These calculated values have been blurred a little, so none is exact

With approximate HSE06, we obtain for Be on Si's site next to interstitial O in 4H-SiC (remark: Be_Si–O_i can rearrange into a lower defect; at or just beyond a band edge in HSE06) a +1/0 thermodynamic level (from VBM) of -0.63 eV.